Estimated by a model fitted to DFT

Calculations on Ag(111) on CaF2(110) (fluorite structure) with surrogate r2SCAN+rVV10 (remark: this method failed a lab check: a work of adhesion's change between two substrates) yield a work of separation of 0.48 J/m².